Output of a DFT surrogate for possibly hypothetical materials (not simulated directly).

We ran ML-r2SCAN on Ir7Ti4Ge6 (space group Im-3m) and found that its average acoustic velocity is 3.2 km s⁻¹.

When InHfS2 (space group R-3m) is calculated with ML-r2SCAN, the average acoustic velocity is 2.1 km s⁻¹.

When Cs7Rb14Au15O6 (space group Immm) is calculated with ML-r2SCAN, the average acoustic velocity is 1.3 km s⁻¹.

We ran ML-r2SCAN on PdIrCoMn (space group F-43m) and found that its average acoustic velocity is 2.8 km s⁻¹.

We ran ML-r2SCAN+U on CoVO4 (space group C2/m) and found that its average acoustic velocity is 5.0 km s⁻¹.

When Ru6ZrPd5 (space group Immm) is calculated with ML-r2SCAN, the average acoustic velocity is 3.3 km s⁻¹.

We ran ML-r2SCAN+U on MnCoPr2O6 (space group P2_1/c) and found that its average acoustic velocity is 3.7 km s⁻¹.

We ran ML-r2SCAN on Ni4Sc3P4O2 (space group I4/mmm) and found that its average acoustic velocity is 3.7 km s⁻¹.

We ran ML-r2SCAN on Pd4VTi (space group Pnma) and found that its average acoustic velocity is 2.8 km s⁻¹.

We ran ML-r2SCAN on PbFCl-type NdSeF and found that its average acoustic velocity is 3.0 km s⁻¹.

When Ag3Al (space group P63/mmc) is calculated with ML-r2SCAN, the average acoustic velocity is 2.0 km s⁻¹.

We ran ML-r2SCAN+U on CdMn5TiSi6O24 (space group P1) and found that its average acoustic velocity is 4.3 km s⁻¹.

When PdEr2H6 (space group I4/mmm) is calculated with ML-r2SCAN, the average acoustic velocity is 2.6 km s⁻¹.

We ran ML-r2SCAN on IrAl2Be2Sc3 (space group P4/mmm) and found that its average acoustic velocity is 4.2 km s⁻¹.

We ran ML-r2SCAN on Sc2Ir3Pd2 (space group Pbam) and found that its average acoustic velocity is 3.0 km s⁻¹.

When Fe8Rh3W (space group P3m1) is calculated with ML-r2SCAN, the average acoustic velocity is 3.4 km s⁻¹.

We ran ML-r2SCAN on In2NiCu2 (space group P63/mmc) and found that its average acoustic velocity is 2.5 km s⁻¹.

We ran ML-r2SCAN+rVV10 on C9Cl17NO6 (space group P2_1) and found that its average acoustic velocity is 1.8 km s⁻¹.

When SnAu3Ba2 (space group Pmm2) is calculated with ML-r2SCAN, the average acoustic velocity is 1.6 km s⁻¹.

We ran ML-r2SCAN on HoTeH (space group P4/nmm) and found that its average acoustic velocity is 2.5 km s⁻¹.

When MnLaSb (space group P2_1/c) is calculated with ML-r2SCAN, the average acoustic velocity is 2.5 km s⁻¹.

We ran ML-r2SCAN on CuMg4La (space group Pmma) and found that its average acoustic velocity is 2.8 km s⁻¹.

We ran ML-r2SCAN on Al3Bi2ZnRh2 (space group P-4m2) and found that its average acoustic velocity is 2.0 km s⁻¹.

We ran ML-r2SCAN on Sc6SiP2S3 (space group C2/m) and found that its average acoustic velocity is 4.9 km s⁻¹.